# Output of a DFT surrogate for materials that may not exist (not first-principles results)

Calculations on Rh2SbP (P63/mmc) with ML-r²SCAN yield a bulk resistivity at room temperature of 31.3 μΩ·cm.